# Surrogate-model predictions for materials that may not exist

crystal; space group; case; method; heat of solution ΔH_sol from the pure element [eV]
fcc Ag; -; dilute Sc solute; ML-r2SCAN meta-GGA; -0.50
Ti; P63/mmc; dilute Rh solute; ML-r2SCAN meta-GGA; -0.89
hexagonal C; P6_3/mmc; dilute Al solute; ML-r2SCAN+rVV10; 6.03
hexagonal Re; P6_3/mmc; dilute Mo solute; ML-r2SCAN meta-GGA; -0.14
cubic Nb; Im-3m; dilute Ru solute; ML-r2SCAN meta-GGA; -1.14
rhombohedral As; R-3m; dilute Te solute; ML-r2SCAN+rVV10; 0.40
tetragonal Sn; I4_1/amd; dilute Ru solute; ML-r2SCAN meta-GGA; 0.96
cubic Ta; Im-3m; dilute Se solute; ML-r2SCAN meta-GGA; 0.08